Machine-learning estimates for materials that may not exist (not first-principles results).

Calculations on Mg8Cu14Pd3Pt10Rh in Cm with ML-r2SCAN meta-GGA yield a predicted band-gap energy of 0.00 eV.

With ML-r2SCAN meta-GGA, we obtain for Sr2Ru3O4 in Fmmm a predicted band-gap energy of 0.00 eV.

With ML-r2SCAN meta-GGA, we obtain for Zr2InMoW2N7 in P-3m1 a predicted band-gap energy of 0.00 eV.

With ML-r2SCAN meta-GGA, we obtain for TaFe4Ge in F-43m a predicted band-gap energy of 0.00 eV.

Calculations on CuPdCrO6 in P4/m with ML-r²SCAN+U yield a predicted band-gap energy of 0.32 eV.

Calculations on SrPtZr in Imma with ML-r²SCAN+rVV10 yield a predicted band-gap energy of 0.00 eV.

Calculations on Ti5Ni16Ir4Pt24Rh6 in R-3m with ML-r2SCAN meta-GGA yield a predicted band-gap energy of 0.00 eV.

Calculations on AlSi4As in Pmn21 with ML-optB86b-vdW yield a predicted band-gap energy of 0.53 eV.